Surrogate-model predictions

polar orthorhombic hafnium oxide (No. 29), sodium-lutetium pair (Na_Hf–Lu_Hf) | ML-estimated HSE06 | pair binding energy ((Lu_Hf-Na_Hf)^0 formed from Lu_Hf^- + Na_Hf^+, energy cost of separating the pair): 0.67 eV